Machine-learning estimates for possibly hypothetical materials:

| Formula | Space group | Case | Theory | Remark | Result |
|---|---|---|---|---|---|
| Y2NiIr(210) surface | Fm-3m, #225 | - | ML-DFT (r2SCAN) | - | work function Φ 3.18 eV |
| RaBi2O4 | C2/m, #12 | neutral O monovacancy, O-rich regime | ML-r2SCAN+rVV10 | - | E_f 3.53 eV |
| KCd(NO2)3 | P21/c, #14 | - | ML-DFT (r2SCAN) | - | hole effective mass m_h* 2.89 m_0 |
| In3PS3 | Cmc21 | neutral S vacancy, S-rich | ML-r2SCAN+rVV10 | - | E_f 1.74 eV |
| HgAl4As4Se | R3m, #160 | Ta incorporated on the Al sublattice | ML-hybrid DFT (HSE06) | further charges may be stable | (0/1−) acceptor level above the valence band 1.74 eV |
| amorphous SnO2-Al2O3-In2O3 (molar ratio 72.6:16.6:10.8) | - | - | ML-DFT (r2SCAN) | a learned potential made the glass | zero-frequency dielectric constant 13.6 |
| ScAsSe3S | P-1, #2 | - | ML-r2SCAN+rVV10 | without LO-TO splitting | highest-frequency Γ mode without LO–TO splitting 388 cm-1 |
| InNO | Pbcn, #60 | - | ML-hybrid DFT (HSE06) | - | optical permittivity ε_opt 4.82 |
| FeSi5 | P63/mcm, #193 | - | ML-DFT (r2SCAN) | - | G 88 GPa |
| Zr2Au4Ge3 | Cmce, #64 | - | ML-DFT (r2SCAN) | - | predicted energy band gap 0.00 eV |
| Ti4AsIr5Rh | I4mm, #107 | - | ML-DFT (r2SCAN) | - | predicted energy band gap 0.00 eV |
| amorphous Sb48Se40Te12 | - | - | ML-hybrid DFT (HSE06) | a learned potential made the glass | predicted band gap (tail states excluded) 1.46 eV |
| Fe(ClO3)F | P21/c | - | ML-r2SCAN+U | - | hole effective mass m_h* 18.0 m_0 |
| Sr2Al7Si | P-4m2, #115 | - | ML-DFT (r2SCAN) | - | predicted energy band gap 0.00 eV |
| Ca3Gd6CdGa2O16 | Pcca | - | ML-DFT (r2SCAN) | - | hole effective mass m_h* 3.3 m_0 |
| Li3Ga2AlTe6 | I-42d, #122 | - | ML-hybrid DFT (HSE06) | - | predicted energy band gap 2.52 eV |